Crystal, Symmetry, Case, Method, Result
Ba3Sc2O6, I4/mmm, (001) surface, ML-RPBE, carbon adsorption energy calculated with the RPBE functional 4.48 eV
Y4Si8Pd4Pt3Au(118) surface, I-4m2, -, ML-RPBE, *NH2 adsorption energy ΔE from RPBE -0.70 eV
RbLa2Cu2Si2N3, Ima2, (110) surface, an ML model of the study of adsorption in HSE06+D4 (starting from r2SCAN's structures), energy of adsorption of OH from the D4-corrected HSE06 hybrid functional -1.64 eV
Sr6Mg11Zn6Au3, P63mc, (0001) surface, ML-RPBE, oxygen adsorption energy calculated with the RPBE functional -2.08 eV